Estimated by a model fitted to DFT

| Formula | Symmetry | System | Functional | Result |
|---|---|---|---|---|
| diamond cubic Si | Fd-3m | pair made of a substitutional Ge impurity and the Mn interstitial | ML-predicted DFT-HSE06 | binding energy Eb (Ge_Si^{0} + Mn_i^{+2} -> (Ge_Si–Mn_i)^{+2}, energy cost of separating the pair) -0.01 eV |
| α-quartz GeO2 | - | pair made of a substitutional Ti impurity at the Ge site and a Ge vacancy defect | ML-DFT-HSE06 | binding energy Eb (n-type limit, EF = Ec, energy cost of separating the pair) 0.83 eV |
| zinc-blende InP | F-43m | Ga on P's site next to Ga on P's site | ML-DFT-HSE06 | binding energy Eb (Ga_P^{-1} + Ga_P^{0} -> (Ga_P–Ga_P)^{-1}, energy cost of separating the pair) 0.67 eV |
| 2H-WSe2 | P63/mmc | pair made of a substitutional La impurity at the W site and a substitutional Mg impurity at the W site | ML-predicted DFT-HSE06 | binding energy Eb (La_W^{+1} + Mg_W^{0} -> (La_W–Mg_W)^{+1}, energy cost of separating the pair) 1.7 eV |
| wurtzite AlN | P63mc | Ba on Al's site next to C on N's site | ML-predicted DFT-HSE06 | binding energy Eb (n-type limit, EF = Ec, energy cost of separating the pair) -0.81 eV |
| 4H-SiC | - | pair made of a C-on-Si antisite and a substitutional Cu impurity at the Si site | ML-DFT-HSE06 | binding energy Eb (C_Si^{0} + Cu_Si^{-3} -> (C_Si–Cu_Si)^{-3}, energy cost of separating the pair) 0.07 eV |
| beta-Ga2O3 | C2/m | Ca on Ga's site next to a vacancy of O | ML-predicted DFT-HSE06 | binding energy Eb (Ca_Ga^{-1} + Vac_O^{+2} -> (Ca_Ga–Vac_O)^{+1}, energy cost of separating the pair) 1.34 eV |
| m-HfO2 | - | pair made of a substitutional Be impurity at the Hf site and the O self-interstitial | surrogate DFT-HSE06 | binding energy Eb (Be_Hf^{-1} + O_i^{0} -> (Be_Hf–O_i)^{-1}, energy cost of separating the pair) 1.49 eV |
| C | Fd-3m | Cl on C's site next to a vacancy of C | ML-estimated DFT-HSE06 | binding energy Eb (Cl_C^{+1} + Vac_C^{-1} -> (Cl_C–Vac_C)^{0}, energy cost of separating the pair) 8.61 eV |
| wurtzite GaN | P63mc | pair made of a substitutional Al impurity at the Ga site and a substitutional Cu impurity at the Ga site | ML-DFT-HSE06 | binding energy Eb (neutral defects, energy cost of separating the pair) 0.04 eV |
| alpha-Al2O3 | R-3c | Nb on Al's site next to P on Al's site | ML-estimated DFT-HSE06 | binding energy Eb (Nb_Al^{-1} + P_Al^{-4} -> (Nb_Al–P_Al)^{-5}, energy cost of separating the pair) 1.02 eV |
| cubic BAs | - | pair made of the Cu interstitial and the Na interstitial | ML-estimated DFT-HSE06 | binding energy Eb (Cu_i^{-1} + Na_i^{+1} -> (Cu_i–Na_i)^{0}, energy cost of separating the pair) 0.99 eV |